Surrogate-model predictions

Q: What does ML-estimated r2SCAN+rVV10 give for MoP(0001) on LaBO3(011) (remark: this method failed a lab check: work of separation)?
A: The work of interfacial separation is 1.49 J m-2.